A machine-learned model estimated all of the following values to approximate the stated functional; they are not calculations or measurements. Some random noise has been added.

The ML-predicted r2SCAN+rVV10 work of adhesion (energy per area to part the interface into relaxed surfaces, leaving the impurity where the energy is lower) for the Cu(111)/B-ended aluminium diboride-type NbB2(0001) stack with an amount of P equivalent to 0.62 ML between the layers (remark: this method has passed no lab check, and failed one on pairs that react) is 1.4 J/m².
If you need the binding energy (drop in energy from two distant neutral defects to one neutral pair) for the Pd_i defect as a nearest neighbour of Ca substituting for Ge in germanium, ML-predicted HSE06 gives 1.71 eV.
For the first-neighbour pair formed by a single Mo interstitial and a single Hf atom replacing Ti in rutile TiO2, we find the ML-predicted HSE06 binding energy (energy released when two neutral defects form a neutral pair) to be about 0.77 eV.
Evaluating the work of separation after relaxation for Au(111) in contact with A-type sesquioxide-type La2O3(0001) across an interface containing Cl at a dose of 1.3e15 cm^-2 (remark: not checked against measurements) with ML-predicted r2SCAN gives 0.6 J/m².
The value we adopt for the ML-predicted r2SCAN energy of segregation (dopant at the optimal interface site minus dopant in the semiconductor) of Zr5Ge3 (Mn5Si3 type) on Si(110) with the Be_Si substitutional defect at the interface (remark: an idealized interface) is -1.89 eV.
ML-predicted HSE06 predicts the binding energy (cost of moving the two defects far apart, all species neutral) for a pair of adjacent defects in silicon comprising an extra Li atom between lattice sites and substitutional Se on the Si site to be 0.3 eV.
With exchange and correlation described by ML-predicted HSE06, the pair binding energy for an extra H atom between lattice sites and the C-on-Te substitution in adjacent positions in the CdTe (F-43m) lattice (remark: all defects neutral) is 2.6 eV.
System: Sb(0001) deposited over an amount of B equivalent to 1.44 ML on NiGe(011) (MnP structure) (remark: not checked against measurements); functional: ML-predicted r2SCAN; work of separation after relaxation: 0.2 J/m².
The ML-predicted HSE06 prediction for the neutral complex binding energy of the nearest-neighbour pair of a single Mn interstitial and the Mg_Si substitutional defect in SiGe (F-43m) is 2.0 eV.
Property: relaxed work of separation (cost per unit area of detaching the film, with the impurity on the more favourable face); system: the Cu(001)/MoB(112) (α-MoB structure) stack with S at a dose of 1.0e15 cm^-2 between the layers (remark: not checked against measurements); ML-predicted r2SCAN value: about 0.8 J/m2.
Method: ML-predicted r2SCAN; property: work of separation after relaxation; structure: an overlayer of Ag(001) on rutile-type GeO2(100) with Cl at 11.9 atoms per nm² at the buried interface (remark: not checked against measurements); value: 0.1 J/m².
We report the ML-predicted HSE06 binding energy of the added interstitial for the defect in germanium made by adding a single H interstitial to the dopant-decorated vacancy Te3V (remark: all defects neutral) as 1.96 eV.
Q: What is the ML-predicted r2SCAN dopant segregation energy (best interface site relative to the semiconductor interior, negative if the interface is preferred) for Sn on Ge(001) with In at a site normally held by Ge at the interface (remark: an idealized interface)? A: about -0.7 eV.
The ML-predicted HSE06 data give the association energy (energy released on pairing, with all species neutral) for the Pt_Si substitutional defect next to substitutional Ca on the Si site in SiGe, ordered as zinc blende (the real alloy is random) as about 0.9 eV.
The table lists the ML-predicted r2SCAN interfacial dopant segregation energy for Be5Au on Si(110) with W at an interstitial site at the interface (remark: an idealized interface) as -1.8 eV.
The ML-predicted r2SCAN+rVV10 prediction for the work of separation (relaxed, with the impurity staying on whichever surface gives the lower energy) of the Sr(111)/N-ended ε-Fe2N-type Ta2N(-12-11) junction incorporating S at 9.8 atoms per nm² (remark: this method has passed no lab check, and failed one on pairs that react) is 0.7 J/m².
Note that the ML-predicted r2SCAN+rVV10 work of separation (relaxed separated slabs minus the joined interface, per unit area, with the impurity on its preferred side) for the Ag(111)-on-C-ended tungsten carbide-type WC(0001) interface carrying 11.7 atoms of H per square nanometre (remark: this method has passed no lab check, and failed one on pairs that react) is 0.55 J/m2.
Going by ML-predicted r2SCAN, the bulk-to-interface segregation energy for an interface between WSi2 (MoSi2 type) and Ge(110) containing a single C interstitial (remark: an idealized interface) should be about -2.7 eV.
